Machine-learning estimates, not calculations

At the ML-predicted r2SCAN+rVV10 level, Fd-3m ZnFe2O4(111) on P63/mmc InGaO3(0001) shows an ideal work of separation (W_sep) of 1.82 J/m^2.

According to ML-predicted r2SCAN+rVV10, monoclinic HfO₂(101̄) on top of RuIn₃(101) has an ideal work of separation (W_sep) of 1.3 J/m^2.